Machine-learning estimates for possibly hypothetical materials (not calculations):

* Cs2PdI3Br (Amm2), (140) surface: ML-r2SCAN+rVV10 E_surf 0.20 J/m²
* amorphous Ca0.71Zr0.25Sr0.04OxNy (N/(N+O) = 0.09): ML-r2SCAN with HSE06's shift (remark: a learned potential made the glass; this method failed a lab check) estimated Tauc-plot optical bandgap 3.91 eV
* NiCl2(0001) [R-3m]/WC(11-20) [P-6m2] stack: ML-r2SCAN+rVV10 (remark: this method failed a lab check) work per unit area to separate the interface into two free surfaces 0.67 J/m²
* monoclinic NiSbAs (P21/c), (100) surface: an ML model of the study of adsorption in HSE06+D4 (starting from r2SCAN's structures) adsorption energy ΔE_H calculated with HSE06+D4 0.02 eV